Estimates, from a fitted model

Columns: ML-estimated dielectric constant; ML-estimated band gap [electron-volts]
Ca$_{4}$LaAl$_{3}$O$_{10}$ = 14 6.26
Ag3GaAs2 = 21 0.36
Na$_{0.12}$Li$_{1.88}$MoO$_{4}$ = 5.8 4.43
Nd$_{2}$MgMnO$_{6}$ (No. 14) = 20 2.35
KGeSN = 9 3.46
BaHfSiS$_{5}$ = 16 2.75
Gd$_{2}$Re$_{3}$As$_{3}$Cl$_{26}$O$_{5}$ = 5.5 2.23
BaSi(GeO$_{3}$)$_{3}$ = 9 5.46
Na$_{3}$Ti$_{2}$Mn$_{3}$F$_{17}$ = 7.9 3.82
LaNdO$_{3}$ = 29 5.06
Mg1.8Fe0.22Si0.85Ge0.15O4 = 7.6 4.64
HfMg$_{3}$Ir$_{3}$F$_{22}$ = 4.9 2.27
Sr$_{3}$CuNb$_{2}$O$_{9}$ = 32 2.49
Tl$_{2}$NiS$_{2}$O$_{14}$H$_{12}$ = 7.9 4.43
KBeSb$_{3}$O$_{9}$ = 10 3.77
CsLaSe$_{2}$ = 11 3.20